Calculated results with some random noise added

3C-silicon carbide, nitrogen–vacancy pair moving on the silicon sublattice, q=+1, unpaired electrons: 2
functional: approximate HSE06
remark: In r2SCAN a form with the empty site further from the guest, or the host further rearranged, lies up to 0.4 eV below the lowest compact form; In r2SCAN the search met a form with two or more host atoms on other elements' sites, 6.0 eV under the path's top; The r2SCAN search in 128 sites also met a path whose top is at only about 4.5 eV
migration barrier (in all three dimensions): 5.88 eV